* Cr2NiRu3Pt8 (P4mm): ML-r²SCAN interband ε2 (5 eV) 6.0
* Hf4Fe2Al3C3 (P-4m2): ML-r²SCAN interband ε2 (5 eV) 10